Crystal & Space group & Functional & Estimated energy band gap [eV] \\
\hline
Ba8Pt3Au2 & C2/m & ML-r2SCAN & 0.00 \\
Rh$_2$Sc$_4$Y & P2$_1$/m & ML-r2SCAN & 0.00 \\
GaZn$_3$Mg$_2$La$_2$Ba & P$\bar{3}$m1 & ML-r2SCAN & 0.00 \\
Ga$_4$AlY$_4$Si$_7$P$_4$ & Pm & ML-r2SCAN & 0.00 \\
RhSc$_2$Cu$_3$O$_6$ & I$\bar{4}$3d & ML-r2SCAN+U & 1.85 \\
Ni$_7$CoGa$_{10}$Ti$_2$ & P6$_3$/mmc & ML-r2SCAN & 0.00 \\
YbNi2B2N & I4/mmm & ML-r2SCAN & 0.00 \\
AuGaIn$_4$Al$_4$ & Pmma & ML-r2SCAN & 0.00 \\
AuPt$_7$Ga$_5$Mg$_3$C$_2$ & P$\bar{3}$m1 & ML-r2SCAN & 0.00 \\
PtRh$_5$Ta$_2$ & Pbam & ML-r2SCAN & 0.00 \\
Mn$_5$Si$_{12}$ & Amm2 & ML-r2SCAN & 0.00 \\
Au$_2$Ir$_2$MoInMn$_{12}$ & P4/mmm & ML-r2SCAN & 0.00 \\
AuBi$_3$CoLuO$_9$ & R$\bar{3}$ & ML-r2SCAN & 1.15 \\
Fe$_7$ZnNb$_7$Ta & P4/mmm & ML-r2SCAN & 0.00 \\
Li3AlHfO5 & Cm & ML-r2SCAN & 5.18 \\
In$_4$Mg$_{10}$SeN$_7$ & P$\bar{3}$m1 & ML-r2SCAN & 0.00 \\
GaAg$_2$H$_8$Rh$_3$F$_2$ & Pm$\bar{3}$m & ML-r2SCAN & 0.00 \\
CuN$_2$AsF$_6$ & Cc & ML-r2SCAN+rVV10 & 2.58 \\
In$_3$Pt$_2$NiLa$_3$ & P$\bar{6}$2m & ML-r2SCAN & 0.00 \\
C$_8$H$_6$Cu$_2$I$_2$N$_2$ & P2$_1$/c & ML-r2SCAN+rVV10 & 1.13 \\
HfV3C2As2 & P3m1 & ML-r2SCAN & 0.00 \\
Ti$_3$C & Fddd & ML-r2SCAN & 0.00 \\
manganese(II) tungstate & C2 & ML-r2SCAN & 1.58 \\
Sr2Fe2As3P & Pm & ML-LDA & 0.00 \\